Output of a DFT surrogate for possibly hypothetical materials (not calculations).

[ML-r²SCANh] orthorhombic Hf₂MgO₅ (No. 63) (remark: without LO-TO splitting): ω_max(Γ) = 764 cm^-1
[ML-r²SCAN+rVV10] triclinic C₃InSn₂ (No. 2): predicted band gap = 0.00 eV
[ML-r2SCAN] a-Si₀.₈₂Ta₀.₁₈O₂.₀₉ (remark: a learned potential made the glass): E_form = -2.92 eV per atom
[ML-r2SCAN] trigonal AlC₂ThTi₂V₃ (No. 156): shear modulus = 83 GPa
[ML-r²SCAN, quasi-harmonic to first order] hexagonal zirconium monosulfide (No. 187): mean linear thermal expansion coefficient at 300 K from r2SCAN = 7.4 10⁻⁶/K
[ML-r²SCAN+rVV10] cubic Ba₃BeGe₄Si (No. 221): intraband plasma frequency = 3.14 eV
[ML-HSE06] orthorhombic BaCaO₇V₂ (No. 62), (101) surface plane, from the bulk band edges: ionization potential (IP) = 8.10 eV
[ML-r2SCAN] orthorhombic BMo₃ (No. 62), (110) surface plane: specific surface energy = 3.08 J m-2
[ML-r2SCAN] tetragonal BaCa₃O₁₂Zr₄ (No. 123): hole effective mass = 2.24 mₑ
[ML-RPBE] trigonal N₄Th₂Zr (No. 164), (101̄1) surface plane: ΔE_OH* (RPBE) = -0.58 eV
[ML-r²SCAN+rVV10] orthorhombic GeNNi (No. 52) (remark: without LO-TO splitting): ω_max(Γ) = 748 cm^-1
[ML-HSE06] tetragonal GeInLiSe₄ (No. 82): electronic dielectric constant = 5.82
[ML-r²SCAN+rVV10] Nb3Bi (P2/m): predicted band gap = 0.00 eV
[ML-r²SCAN0] Ni2SnS4 (Pnma) (remark: without LO-TO splitting): ω_max(Γ) = 391 cm^-1
[ML-r²SCAN+rVV10] tetragonal BiCa₂H (No. 129): electron effective mass m* = 0.47 mₑ
[ML-HSE06] triclinic HgInO₂ (No. 2): predicted band gap = 1.58 eV
[ML-r²SCAN with HSE06 band edges] RhO₂ in contact with F-terminated diamond(110) (remark: this method failed a lab check): Ec − EF at the interface = 2.33 eV
[ML-RPBE] hexagonal Cu₅Ir₂Rh₄Sc₅ (No. 193), (0001) surface plane: RPBE adsorption energy of H = -0.63 eV
[ML-r²SCAN+rVV10] monoclinic At₂Ba₂HgO₂ (No. 12): electron effective mass m* = 0.40 mₑ
[ML-r²SCAN+rVV10 with HSE06 band edges] LaRu₂(111)/Ba₃Ga₂O₆(001) (I4/mmm) (remark: this method failed a lab check): Ec − EF at the interface = -0.23 eV
[ML-r²SCAN+rVV10] a-Al₀.₈₉Ta₀.₀₅Hf₀.₀₆O₁.₅₈ (remark: a learned potential made the glass): E_form = -3.25 eV per atom
[ML-r²SCAN+rVV10 with HSE06 band edges] LaCuO₂(011̄2) on TiO₂(112) (I4₁/amd): valence band offset of LaCuO₂ with respect to TiO₂ = 1.75 eV
[ML-r2SCAN] amorphous yttrium silicon oxynitride (Si/(Y+Si) = 0.44, N/(N+O) = 0.09) (remark: a learned potential made the glass): predicted Eg (with band tails) = 3.98 eV
[ML-r2SCAN] orthorhombic AlAuCd₂S₄ (No. 42): ΔEf = -0.76 eV per atom